Machine-learning estimates for known or invented materials

Sr5Nb3Co3Si5 (space group Imm2) | ML-PBEsol | intrinsic resistivity at 300 K 104 μΩ-cm
VFeB6 (space group P-6m2) | ML-r2SCAN | intrinsic resistivity at 300 K 25.9 μΩ-cm
Zr2Bi (space group I4/mmm) | ML-r2SCAN | intrinsic resistivity at 300 K 44.7 μΩ-cm
Rh6Co7Al16 (space group Fm-3m) | ML-r2SCAN | intrinsic resistivity at 300 K 20.8 μΩ-cm
YCoSi2 (space group Cmcm) | ML-r2SCAN | intrinsic resistivity at 300 K 23.5 μΩ-cm
PuFeB2 (space group Cmcm) | ML-PBEsol | intrinsic resistivity at 300 K 77 μΩ-cm
ScCu2Mn (space group Fm-3m) | ML-r2SCAN | intrinsic resistivity at 300 K 21.3 μΩ-cm
Nb10Sn7 (space group P-31m) | ML-r2SCAN | intrinsic resistivity at 300 K 108 μΩ-cm
BaCu9Al4 (space group P2/c) | ML-r2SCAN | intrinsic resistivity at 300 K 21.6 μΩ-cm
L12 Ni3Cu | ML-PBEsol | intrinsic resistivity at 300 K 2.85 μΩ-cm
CaLa2CoNi8C3 (space group Cm) | ML-r2SCAN | intrinsic resistivity at 300 K 71 μΩ-cm
CoPtGa2Te6 (space group P-3m1) | ML-r2SCAN | intrinsic resistivity at 300 K 80 μΩ-cm
Y3SnN (space group Immm) | ML-PBEsol + spin-orbit coupling | intrinsic resistivity at 300 K 47 μΩ-cm
LaGa2 (space group P-42c) | ML-r2SCAN | intrinsic resistivity at 300 K 71 μΩ-cm
Mn8Rh4Ge (space group Cmce) | ML-r2SCAN | intrinsic resistivity at 300 K 57 μΩ-cm
Fe5In4 (space group I4/mmm) | ML-PBEsol | intrinsic resistivity at 300 K 19.2 μΩ-cm